Surrogate-model predictions

ML-estimated HSE06 run on anatase TiO2, C_O-O_i pair finished: complex binding energy with E_F at mid-gap = 0.65 eV
ML-predicted HSE06 run on α-Al2O3, Hf on Al's site next to S on O's site finished: energy lowering upon pairing, Hf_Al(+1) + S_O(0) → Hf_Al–S_O(+1) = 0.09 eV
ML-HSE06 run on zinc-blende GaP, first-neighbour pair formed by Mg at a site normally held by Ga and the Al-on-Ga substitution finished: complex binding energy with E_F at the conduction band's bottom = 0.01 eV
ML-predicted HSE06 run on cubic Sc2O3, nearest-neighbor pair of zirconium on the scandium site and substitutional sulfur on the oxygen sublattice finished: binding energy with pair and constituents neutral = 0.38 eV
ML-HSE06 run on polar orthorhombic HfO2, single Lu atom replacing Hf adjacent to Ti substituting for Hf finished: binding energy of the 0 complex = 0.24 eV
ML-estimated HSE06 run on sinoite (Si2N2O), Ba_Si-N_O complex finished: equilibrium binding energy at the conduction band's bottom = -1.69 eV
ML-HSE06 run on 3C-SiC (F-43m), complex of a S atom occupying a C site and a W_Si substitution finished: reaction energy gain for S_C(+2) + W_Si(0) + e⁻ → S_C–W_Si(+1) = 1.02 eV
ML-predicted HSE06 run on bixbyite In2O3, lithium in place of one indium atom paired with a Be_i interstitial finished: binding energy for Li_In(-2) + Be_i(+2) → Li_In–Be_i(0) = 2.86 eV
estimated HSE06 run on zinc-blende AlAs, complex of the Nb-on-Al substitution and the As vacancy at nearest-neighbour separation finished: pair binding energy for a Fermi level at the conduction band's bottom = 1.41 eV
ML-predicted HSE06 run on m-ZrO2, Ca_Zr-Fe_i complex finished: energy gain upon Ca_Zr(0) + Fe_i(+3) → Ca_Zr–Fe_i(+3) = 0.46 eV
ML-predicted HSE06 run on C (Fd-3m), P_C-O_i pair finished: binding energy (attraction positive) for P_C(+1) + O_i(-2) → P_C–O_i(-1) = 3.23 eV
ML-HSE06 run on wurtzite GaN, Si on Ga's site next to Y on Ga's site finished: binding energy, neutral complex from neutral partners = 0.14 eV
ML-estimated HSE06 run on beta-Ga2O3 (C2/m), N on O's site next to Sn on Ga's site finished: binding energy (positive if they attract) (N_O(+1) + Sn_Ga(+1) → N_O–Sn_Ga(+2)) = -0.52 eV
ML-estimated HSE06 run on wurtzite AlN, Ta on the Al site paired with an extra, interstitial Cl atom finished: Fermi-level-dependent binding energy at the conduction band's bottom = 0.95 eV
ML-predicted HSE06 run on MgO (Fm-3m), single Ti atom replacing Mg as a nearest neighbour of substitutional Ti on the Mg site finished: binding energy (positive if they attract) (Ti_Mg(+1) + Ti_Mg(+2) → Ti_Mg–Ti_Mg(+3)) = -0.75 eV
ML-predicted HSE06 run on silicon, C on Si's site next to interstitial Si finished: E_B (neutral) = 1.39 eV
surrogate HSE06 run on rutile GeO2 (P42/mnm), nearest-neighbor pair of Ta at a Ge site and substitutional Mo on the Ge sublattice finished: pair binding energy (Mo_Ge(0) + Ta_Ge(+1) + e⁻ → Mo_Ge–Ta_Ge(0)) = 0.39 eV
surrogate HSE06 run on α-quartz SiO2, one Be atom in an interstitial position next to an extra Li atom between lattice sites finished: pair binding energy (Be_i(0) + Li_i(+1) → Be_i–Li_i(+1)) = 0.66 eV
ML-HSE06 run on hexagonal La2O3, nearest-neighbor pair of a Cu interstitial and Be replacing a La atom finished: binding energy (positive if they attract) (Be_La(-1) + Cu_i(+2) → Be_La–Cu_i(+1)) = 1.37 eV
surrogate HSE06 run on SiGe, ordered as zinc blende (the real alloy is random), substitutional Si on the Ge site adjacent to Au substituting for Si finished: binding energy in the neutral charge state = 0.6 eV
estimated HSE06 run on zinc-blende CdTe (F-43m), In on Cd's site next to interstitial K finished: pair binding energy (In_Cd(+1) + K_i(+1) → In_Cd–K_i(+2)) = -0.27 eV
ML-predicted HSE06 run on zinc-blende ZnS, complex of Sn at a Zn site and a H_i interstitial finished: binding energy in the neutral charge state = 1.39 eV
ML-predicted HSE06 run on zinc-blende GaAs (F-43m), selenium on the arsenic site paired with tungsten on the gallium site finished: energy lowering upon pairing, Se_As(+1) + W_Ga(-1) → Se_As–W_Ga(0) = 0.75 eV
surrogate HSE06 run on HfSiO4 (I41/amd), nearest-neighbour configuration of the Si-on-Hf substitution and Zn at a site normally held by Hf finished: equilibrium binding energy at mid-gap = 0.39 eV